Predictions of a model fitted to DFT for materials that may not exist.

LaScO3 (R-3) was studied in ML-r2SCAN + SOC, where its conduction-band spin splitting equals 0.0 meV.